Estimates, from a fitted model

# ML-estimated ionization energy [eV]; ML-estimated highest optical phonon frequency [cm⁻¹]; ML-estimated total thermal conductivity [W/m·K]
Rb2AgAs 2.81 213 0.85
BeGe₁₀N₁₄ 7.03 978 22.8
BeGa₂N₃Na 4.37 900 6.7
Cu₁.₇Li₀.₃SnS₃ 5.46 426 1.78
SrMn₀.₂Zn₁.₈P₂ 4.43 335 2.75
ZrTe₀.₄₁Se₁.₅₉ 5.79 252 3.21
Na2CoZr2F14 8.53 681 1.67
Ca₂Cl₁₃In₃ 8.95 334 1.01